Surrogate-model predictions

We ran estimated HSE06 on Lu substituting for W paired with substitutional Se on the W sublattice in bulk 2H-WSe2 (remark: shallow levels aren't counted) and found that its transition level above valence band (+1/0) is 0.15 eV.
When one P atom in place of a host Zn atom as a nearest neighbour of Ga on the Zn sublattice in zinc-blende ZnTe is calculated with surrogate HSE06, the binding energy evaluated at the valence band's top is -0.08 eV.
When a complex of a single Ca atom replacing Al and one Hf atom in place of a host Al atom at nearest-neighbour separation in sapphire (Al2O3) is calculated with estimated HSE06 (remark: shallow levels aren't counted), the thermodynamic +1/0 level above the valence band is 0.67 eV.
When a complex of a vacancy on the Ga site and a Be_i interstitial in wurtzite GaN is calculated with estimated HSE06, the complex binding energy for total charge +1 is 3.5 eV.
We ran ML-predicted HSE06 on a K_i interstitial beside a Si vacancy in α-quartz SiO2 and found that its fixed-charge binding energy (q = -2) is 5.12 eV.
When the La_Mo-Zn_Mo pair in bulk 2H-MoS2 is calculated with ML-predicted HSE06 (remark: shallow levels aren't counted), the transition level above valence band (-1/-2) is 0.71 eV.
When a gold atom occupying a silicon site next to an extra, interstitial sodium atom in 4H-SiC is calculated with ML-estimated HSE06, the binding energy for all-neutral constituents is 3.29 eV.
We ran ML-predicted HSE06 on a Li_i interstitial beside a N vacancy in BN in F-43m and found that its binding energy (positive if they attract) (v_N(0) + Li_i(+1) → v_N–Li_i(+1)) is 2.15 eV.
We ran surrogate HSE06 on the H_i-Li_i complex in hexagonal La2O3 (remark: shallow levels aren't counted) and found that its +2/0 level, VBM-referenced is 3.21 eV.
When an extra Li atom between lattice sites next to P substituting for O in m-HfO2 is calculated with estimated HSE06 (remark: shallow levels aren't counted), the +8/+6 level relative to the VBM is 1 eV.
We ran surrogate HSE06 on La on Zr's site next to interstitial Be in monoclinic ZrO2 (remark: shallow levels aren't counted) and found that its thermodynamic +2/+1 level above the valence band is 0.38 eV.
We ran ML-r2SCAN on the interstitial I atom with charge +1 in InP in F-43m (zinc-blende) and found that its migration enthalpy is 1.04 eV.
We ran surrogate r2SCAN on Se substituting N and migrating via a N vacancy in charge state +2 in Si3N4 in P63/m (β-phase) and found that its energy barrier for diffusion (excluding formation) is 5.08 eV.
We ran estimated HSE06 on a Si atom occupying a Ga site beside substitutional F on the As sublattice in In0.5Ga0.5As, with In and Ga in alternate (001) planes (the real alloy is mostly random) (remark: shallow levels aren't counted) and found that its CBM-referenced depth of ε(+3/+1) is 0.55 eV.
When the +1 state of interstitial F in GaSb (zinc-blende) is calculated with surrogate r2SCAN, the migration energy is 0.92 eV.
We ran estimated HSE06 on a nearest-neighbor pair of substitutional Nb on the Ga sublattice and a Na_Ga substitution in zinc-blende GaP (remark: shallow levels aren't counted) and found that its transition level above valence band (0/-1) is 1.24 eV.
When Si at a site normally held by O and the F_i defect side by side in cubic In2O3 is calculated with ML-estimated HSE06 (remark: shallow levels aren't counted), the thermodynamic +1/-1 level above the valence band is 2.5 eV.
We ran estimated r2SCAN on Ag hopping via vacancies in NiSi2 in Fm-3m (fluorite-type, on Ni's site, paired with a vacancy of Ni) and found that its migration enthalpy is 3.35 eV.
We ran ML-HSE06 on a nearest-neighbor pair of interstitial lithium and carbon substituting for zinc in wurtzite ZnO in P63mc and found that its binding energy (positive if they attract) (C_Zn(+2) + Li_i(+1) → C_Zn–Li_i(+3)) is -0.29 eV.
When the Ga-on-Zn substitution directly beside substitutional Ba on the Zn site in InGaZnO4 in P2/m (an ordered alloy) is calculated with ML-estimated HSE06, the charge-conserving binding energy for Ba_Zn(0) + Ga_Zn(+1) → Ba_Zn–Ga_Zn(+1) is 0.12 eV.
When an extra, interstitial Li atom beside a F interstitial in silicon is calculated with surrogate HSE06, the binding energy (positive if they attract) (F_i(-1) + Li_i(+1) → F_i–Li_i(0)) is 0.89 eV.
We ran ML-HSE06 on Li in place of one Zr atom paired with the O vacancy in HfZrO4 in Pc (an ordered alloy) (remark: shallow levels aren't counted) and found that its ε(-1/-2) referenced to the valence band edge is 4.7 eV.
When the Si_N-Be_i pair in w-AlN is calculated with surrogate HSE06, the binding energy of the complex formed via Si_N(-1) + Be_i(+2) → Si_N–Be_i(+1) is 2.29 eV.
We ran ML-estimated HSE06 on one Cu atom in place of a host Ga atom and interstitial Ga side by side in monoclinic Ga2O3 and found that its energy released by the reaction Cu_Ga(-2) + Ga_i(+3) → Cu_Ga–Ga_i(+1) is 4 eV.
When Ca substituting for Si as a nearest neighbour of the Al_Si substitutional defect in sinoite (Si2N2O) is calculated with ML-estimated HSE06, the association energy for Al_Si(-1) + Ca_Si(-2) → Al_Si–Ca_Si(-3) is -1.47 eV.
We ran surrogate HSE06 on the interstitial Ga atom, q = +3 in ZrSiO4 (zircon-type) and found that its migration barrier is 0.35 eV.
We ran estimated HSE06 on the O_i defect immediately neighbouring an interstitial O atom in germanium and found that its equilibrium binding energy at the conduction band's bottom is 0.6 eV.
When Br atom at an interstitial site in the +1 charge state in CdTe in F-43m (zinc-blende) is calculated with ML-HSE06, the migration energy is 0.68 eV.
When substitutional N on the S sublattice diffusing with a S vacancy [+1] in ZnS in F-43m (zinc-blende) is calculated with surrogate r2SCAN, the long-range migration barrier is 2.04 eV.
We ran ML-predicted HSE06 on the 1NN complex of F occupying one O site with one N atom in place of a host O atom in wurtzite BeO in P63mc and found that its energy gain upon F_O(-3) + N_O(-1) → F_O–N_O(-4) is -1.3 eV.
We ran estimated HSE06 on the As_S-Ni_i pair in 2H-WS2 and found that its binding energy (positive if they attract) (As_S(-1) + Ni_i(+1) → As_S–Ni_i(0)) is 0.67 eV.
We ran surrogate HSE06 on a nearest-neighbor pair of interstitial F and a C_O substitution in anatase TiO2 in I41/amd and found that its binding energy (positive if they attract) (C_O(+5) + F_i(-1) → C_O–F_i(+4)) is 1 eV.